Calculated results with some random noise added

Task: estimate the approximate hybrid DFT (HSE06) result for Y on Zr's site next to Y on Zr's site in ZrSiO4 (I41/amd).
Answer: binding energy of the complex (isolated defects minus complex) for neutral pair from neutral constituents 0.61 eV

Task: estimate the approximate hybrid DFT (HSE06) result for Y on Hf's site next to interstitial H in HfZrO4 (Pc) (an ordered alloy).
Answer: binding energy of the complex (isolated defects minus complex) for (Y_Hf-H_i) (q = 0) formed from Y_Hf (q = -1) + H_i (q = +1) 0.39 eV

Task: estimate the approximate hybrid DFT (HSE06) result for the complex formed by Li incorporated on the Ga sublattice and Mn incorporated on the Ga sublattice (Li_Ga–Mn_Ga) in α-GaN.
Answer: binding energy of the complex (isolated defects minus complex) for Fermi energy at the conduction band edge -1.16 eV

Task: estimate the approximate hybrid DFT (HSE06) result for the complex formed by Nb incorporated on the Ti sublattice and a Ti vacancy (Nb_Ti–V_Ti) in rutile (TiO2) (remark: sensitive to the host's soft mode).
Answer: binding energy of the complex (isolated defects minus complex) for Fermi energy at mid-gap 0.42 eV

Q: What does approximate hybrid DFT (HSE06) give for the complex formed by a C antisite on the Si site and N incorporated on the C sublattice (C_Si–N_C) in 3C-SiC?
A: The (1+/0) thermodynamic transition level above the valence band edge is 1.49 eV.

Q: What does approximate DFT (r2SCAN) give for vanadium interstitial migration in GeO2 (P42/mnm, No. 136) (rutile, q=+3, unpaired electrons: 2)?
A: The migration energy along [0 0 1] is 0.8 eV.

Task: estimate the approximate hybrid DFT (HSE06) result for the complex formed by Cl incorporated on the O sublattice and Zr incorporated on the Ga sublattice (Cl_O–Zr_Ga) in monoclinic Ga2O3.
Answer: binding energy of the complex (isolated defects minus complex) for (Cl_O-Zr_Ga) (q = +2) formed from Cl_O (q = +1) + Zr_Ga (q = +1) -0.52 eV

Task: estimate the approximate hybrid DFT (HSE06) result for the complex formed by Sr incorporated on the Hf sublattice and Sr incorporated on the Hf sublattice (Sr_Hf–Sr_Hf) in polar orthorhombic HfO2 (Pca21, No. 29).
Answer: (0/1−) thermodynamic transition level below the conduction band edge 5.47 eV

Task: estimate the approximate hybrid DFT (HSE06) result for Se on P's site next to interstitial H in zinc-blende InP (F-43m).
Answer: (2+/0) thermodynamic transition level above the valence band edge 0.4 eV

Q: What does approximate hybrid DFT (HSE06) give for the complex formed by N incorporated on the Se sublattice and Ta incorporated on the W sublattice (N_Se–Ta_W) in 2H-WSe2 (P63/mmc, No. 194)?
A: The binding energy of the complex (isolated defects minus complex) for (N_Se-Ta_W) (q = -2) formed from N_Se (q = -1) + Ta_W (q = -1) is -0.23 eV.

Task: estimate the approximate hybrid DFT (HSE06) result for Si-vacancy-assisted migration of Si-site Bi in Si (Fd-3m, No. 227) (diamond-cubic, q=+1) (remark: r2SCAN's barrier changed by -0.30 eV from the smaller supercell to the larger, so it may not be converged in the cell's size; In r2SCAN, at the lowest form, the triplet lies only +0.11 eV from the closed shell before it relaxes, and it has a path only in the smaller cell).
Answer: 3D migration barrier 1.25 eV

Task: estimate the approximate hybrid DFT (HSE06) result for interstitial H next to interstitial H in hexagonal La2O3 (P-3m1).
Answer: binding energy of the complex (isolated defects minus complex) for Fermi energy at the conduction band edge -0.19 eV

Task: estimate the approximate hybrid DFT (HSE06) result for the complex formed by La incorporated on the Hf sublattice and Ti incorporated on the Hf sublattice (La_Hf–Ti_Hf) in zircon-type HfSiO4.
Answer: (2−/3−) thermodynamic transition level above the valence band edge 6.56 eV

Task: estimate the approximate hybrid DFT (HSE06) result for O-vacancy-assisted migration of O-site N in Al2O3 (R-3c, No. 167) (corundum, q=-1) (remark: At the highest saddle the closed shell isn't the lowest electronic state).
Answer: 3D migration barrier 5.12 eV

Q: What does approximate hybrid DFT (HSE06) give for C on Si's site next to S on O's site in alpha-quartz SiO2 (P3221) (remark: C_Si–S_O can rearrange into a lower defect)?
A: The binding energy of the complex (isolated defects minus complex) for (C_Si-S_O) (q = +1) formed from C_Si (q = 0) + S_O (q = +1) is 1.31 eV.

Q: What does approximate DFT (r2SCAN) give for Ge interstitial migration in In2O3 (Ia-3, No. 206) (bixbyite, q=+4) (remark: r2SCAN's barrier changed by -0.67 eV from the smaller supercell to the larger, so it may not be converged in the cell's size)?
A: The 3D migration barrier is 0.95 eV.